Read every value below as a machine-learned estimate of what the stated method would give, not as a calculation or measurement. Some random noise has been added.

For the Eb (neutral defects, isolated defects minus complex) of B_Si–C_Ge in zinc blende Si0.5Ge0.5 (F-43m, #216, ordered alloy phase), estimated hybrid DFT (HSE06) yields about -0.5 eV.
Estimated hybrid DFT (HSE06) | diamond-cubic germanium containing the Co_i defect attached to a dopant-vacancy complex of composition NV | sequential binding energy (energy with which the preformed neutral cluster holds one further neutral interstitial) | 3.20 eV
Estimated DFT (r2SCAN) predicts the interfacial work of separation for the Au (001)-on-Sc2O3 (110) interface carrying an amount of H equivalent to 1/2 ML (remark: not checked against measurements) to be 0.57 J/m^2.
For a vacancy of Zr next to Fe on Zr's site in monoclinic ZrO2 (P21/c), the binding energy (neutral defects, isolated defects minus complex) expected from estimated hybrid DFT (HSE06) is 1.4 eV.
For Li on C's site next to interstitial N in C (Fd-3m), the binding energy (positive if they attract) (between neutral defects) expected from estimated hybrid DFT (HSE06) is 6.98 eV.
For the defect in diamond cubic Si (Fd-3m) made by adding an interstitial Ti atom to a complex of one vacancy and one In on adjoining lattice sites, the estimated hybrid DFT (HSE06) attachment energy (one extra neutral interstitial joining a neutral cluster, positive if bound) is 1.94 eV.
The estimated hybrid DFT (HSE06) result for the binding energy for neutral defects (isolated defects minus complex) of the (Cu_Si–Au_Ge) defect complex in zinc-blende Si0.5Ge0.5 (F-43m, an ordered alloy) is about 0.8 eV.
For a Pd–Au defect pair (Pd_Si–Au_i) in Si-I, the E_b for neutral defects (positive = bound) at the estimated hybrid DFT (HSE06) level of theory is about 2.5 eV.
